Crystal & Symmetry & Method & Remark & Result \\
\hline
orthorhombic ZrTe5(010) on cubic PbSe(100) & - & ML-r2SCAN+rVV10 with HSE06 band edges & this method failed a lab check & electron barrier 0.3 eV \\
Ba5In2Se8 & Fmm2 & ML-r2SCAN+rVV10 & - & bulk modulus 35 GPa \\
Ru3Co20Sn3 & Pm-3n & ML-r2SCAN & - & energy of formation 0.1 eV/atom \\
TiInB (0001) & P-6m2 & ML-r2SCAN & - & work function 4.0 eV \\